compound, space group, case, theory, remark, E(+/0) - E_VBM [eV]
Nb2Se9, P-1, F on the Se site, ML-r2SCAN+rVV10 with HSE06 band edges, further charges may be stable, 0.17
Cu2CdGeTe4, I-42m, In on the Cd site, ML-DD-RSH-CAM, further charges may be stable, 0.81
NiSeO4, Pnma, native O interstitial, ML-HSE06, further charges may be stable, 1.51
InAs, P6_3mc, O on the As site, ML-HSE06, further charges may be stable, 0.46
orthorhombic Bi2SiO5, Cmc2_1, Al on the Si site, ML-HSE06, further charges may be stable, 0.04
Ca(SCN)2, C2/c, Si on N's site, ML-HSE06, further charges may be stable, 1.87
NaHo9Si6O26, P3, O vacancy, ML-r2SCAN with HSE06 band edges, further charges may be stable; 4f levels left out, 4.31
CdGa4P4S, R3m, Dy on Cd's site, ML-r2SCAN with HSE06 band edges, further charges may be stable; 4f levels left out, 2.25
VO(PO4), P4/n, interstitial Li, ML-HSE06, further charges may be stable, 2.09
KNdS2, R-3m, N on the S site, ML-r2SCAN+rVV10 with HSE06 band edges, further charges may be stable; 4f levels left out, 0.77
CaSc2ZrO6, R3, Sc on the Ca site, ML-r2SCAN with HSE06 band edges, further charges may be stable, 5.28
K4ZnAs2, R-3m, Ba on the K site, ML-HSE06, further charges may be stable, 1.37